Wherever a method is named below, the value is a machine-learned estimate of what it would give, not a calculation or measurement. Some random noise has been added.

The estimated HSE06 prediction for the neutral-pair binding energy (positive when the pair is more stable than its separate neutral parts) of Si2N2O with a vacancy left by a missing O atom sitting right next to an extra Ru atom between lattice sites is 4.3 eV.
Our estimated HSE06 estimate of the pair binding energy (neutral charge states, negative if unbound) for a pair of adjacent defects in Cu2O (Pn-3m) comprising one N atom in an interstitial position and a single Cl atom replacing O is 2.39 eV.
We report the estimated r2SCAN minimum segregation energy (interface minus semiconductor interior, at the most favourable site) for the Ge-on-Si substitution at the interface that Si(001) forms with IrSn (remark: an idealized interface) as 0.0 eV.
Note that the estimated r2SCAN impurity-modified work of separation for anti-rutile-type Ti2N(110) covered first with a sheet density of 6.3e14 F atoms per cm² and then with NiAl(110) (remark: not checked against measurements) is 0.3 J/m2.
[estimated r2SCAN] The segregation energy (best interface site versus semiconductor bulk, negative values favour pile-up) for substitutional Sn at the plane of contact between Lu3Si5 (AlB2 type with ordered vacancies) and Ge(110) (remark: an idealized interface) is -0.40 eV.
Applied to the Cl_i defect sitting between the ScRh (relaxed from COD 2310892) film and the Si(001) surface (remark: an idealized interface), estimated r2SCAN gives the segregation energy (minimum dopant energy over interface sites minus its energy within the semiconductor) as -2.1 eV.
The entry for the Al-on-Si substitution in the interfacial region of Pt5Ga3/Si(001) (remark: an idealized interface) records the estimated r2SCAN interfacial segregation energy as -1.75 eV.
For a pair of adjacent defects in silicon comprising interstitial Pt and the Br_Si substitutional defect, we find the estimated HSE06 binding energy (separated minus paired, all defects neutral) to be about 2.2 eV.
